Estimates, from a fitted model

# ML-estimated elastic constant c12 [GPa]; ML-estimated elastic modulus [GPa]
Mo3As4.9Te2.1 is 73 185
Mg3Ga2Si3O12 is 110 216
Zr0.92Hf0.08C0.94 is 101 400
SrSe0.3S0.7 [Fm-3m] is 21.7 82
HfC0.9573S0.0097 [Fm-3m] is 104 447
NiF1.88Br0.12 is 90 105
CuIF is 26.2 33.5
LuCo2B2C is 156 217
Ga11Pd6 is 87 93
BaSr2RuBr2F8 is 29.4 49.4
ErNi3Pt is 122 186
Sb0.92As0.08 is 26.7 60
Ir0.98Cr0.02 is 241 525
Al2Mg3Ge3O12 is 112 216
La21Fe8Sb7B12 is 34.0 88
Ca3S2F14 is 11.3 29.1